Surrogate-model predictions

| formula | theory | remark | work of separation W_sep [J m-2] |
|---|---|---|---|
| Pmmn Cu3Al(100) on I4/mmm VNi3(112) | ML-estimated r2SCAN+rVV10 | - | 4.51 |
| Ni(001) on YB6(111) (calcium hexaboride structure) | ML-estimated r2SCAN+rVV10 | this method has passed no lab check, and failed one on pairs that react | 3.46 |
| orthorhombic Ta5B6(010) on tetragonal TlAlF4(001) | ML-estimated r2SCAN+rVV10 | this method failed a lab check: work of separation | 0.44 |
| MgCu2-type YNi2(111) on cubic Ca(111) | ML-estimated r2SCAN+rVV10 | - | 1.83 |